Rough figures, taken from calculations and perturbed at random.

In this work, the energy of segregation per defect for the Ir Σ13(510) GB (structure 2) with one Cl interstitial at site 1 and another Cl substituted for Ir at the loose site at the approximate r²SCAN level is about -3.60 eV.
Property: solute-vacancy binding energy (positive when binding is favorable); system: Si migration by the vacancy mechanism in Ni (Fm-3m, fcc, on Ni's site, paired with a vacancy of Ni); approximate r²SCAN value: 0.16 eV.
This section concerns AlAs on (001) GaAs with Te substitution for As at the interface (incorporated dose: 1.56x10^14 at/cm2), whose E_seg (relative to bulk GaAs) in approximate r²SCAN is about 0.04 eV.
This section concerns In0.5Al0.5P on (001) In0.5Ga0.5P with N substitution for P at the interface (incorporated dose: 0.78x10^14 at/cm2), whose shift in band alignment of In0.5Al0.5P with respect to In0.5Ga0.5P in approximate r²SCAN is about 0.01 eV.
For a system consisting of F migration by the interstitial mechanism in MoS2 (P63/mmc, bulk 2H, charge -1) (remark: r2SCAN's barrier changed by -0.11 eV from the smaller supercell to the larger, so it may not be converged in the cell's size), the approximate HSE migration energy barrier Em parallel to the (0 0 1) plane is about 0.67 eV.
Approximate HSE Eb (neutral defects, energy cost of separating the pair) for a nearest-neighbor N_S–Mo_W pair in 2H-tungsten disulfide: about -0.5 eV.
Approximate HSE puts the Em (3D) for vanadium interstitial migration in bixbyite yttrium oxide (+2 charge state, unpaired electrons: 3) at about 2.41 eV.
Turning to Fe migration by the interstitial mechanism in TiO2 (P42/mnm, rutile, charge +3, unpaired electrons: 3) (remark: The test that the top is a first-order saddle didn't settle; If the spin changes on the way, to 5 unpaired electrons, the barrier in r2SCAN could be as low as 0.20 eV; In HSE06 the form with 5 unpaired electrons is 0.30 eV lower, and its own barrier is 0.24 eV), the approximate HSE barrier to migration in the [0 0 1] direction amounts to 0.73 eV.
[approximate r2SCAN with HSE06 band edges] The barrier height ΦBn for GaN (0001) covered by Tb (remark: this method failed its lab check; 4f levels left out) is 0.94 eV.
Evaluating the charge-state transition level (2-/1-) referenced to the VBM for a nearest-neighbor Zr_Al–Ge_Al pair in wurtzite aluminum nitride (#186) (remark: the host may rearrange around Ge_Al–Zr_Al(-2)) with approximate HSE gives 5.01 eV.
Turning to Na migration by the vacancy mechanism in ZnS (F-43m, zinc-blende, on Zn's site, paired with a vacancy of Zn, charge -3) (remark: The guest and the vacancy have formal charges of one sign, so they may repel, and be kept together only by the definition; In r2SCAN a form with the empty site further from the guest, or the host further rearranged, lies up to 0.3 eV below the lowest compact form; The r2SCAN search in 216 sites also met a path whose top is at only about 0.9 eV), the approximate HSE energy of the highest saddle point for an impurity jump amounts to about 0.1 eV.
Evaluating the Eb (neutral defects, energy cost of separating the pair) for a nearest-neighbor S_O–La_Hf pair in monoclinic hafnium oxide (remark: a level of La_Hf–S_O may be missing) with approximate HSE gives about 1.38 eV.
For a nearest-neighbor H_i–V_Be pair in wurtzite beryllium oxide (#186), the charge-state transition level (3-/1-) referenced to the VBM expected from approximate HSE is 7.87 eV.
The charge-state transition level (1+/2+) under the CBM obtained with approximate HSE for a nearest-neighbor Cl_C–C_Si pair in 4H-silicon carbide (remark: C_Si–Cl_C can rearrange into a lower defect) is about 1.5 eV.
Evaluating the Eb (Ta_Hf^{×} + H_i′ ⇌ (Ta_Hf–H_i)′, energy cost of separating the pair) for Ta on Hf's site next to interstitial H in HfZrO4 (Pc, an ordered alloy) with approximate PBE0 gives 0.22 eV.
